Estimates, from a fitted model

Columns: ML-estimated shear modulus [GPa]; ML-estimated atomic volume [Å³ per atom]
Si0.99Ge0.01 = 63 20.1
lithium calcium titanium oxide (Li2CaTiO4) = 65 10.46
Sr2.88Mg0.12Al0.04Fe1.96Si3O12 = 66 12.25
LaB5.6028Zr0.4872 = 152 10.77
C18Eu12H4In = 28.9 16.57
VC2 = 164 8.79
Mo-Fe compound Mo2Fe3 = 98 12.77
TiSn = 52 20.3
Lu-Re-Sn compound Lu3ReSn7 = 39.6 23.5
Tm-Mg-Pt compound Tm4MgPt = 31.6 25.5
S0.2Gd0.8 = 28.8 28.5
Sn5O6 = 30.9 17.08
manganese arsenide (MnAs2) = 53 17.56
Ti-Os-Au compound TiOs3Au4 = 70 15.52
AlCuF5 = 41.0 11.31
monoclinic HgMg(SiO3)2 (C2/c, No. 15) = 62 11.26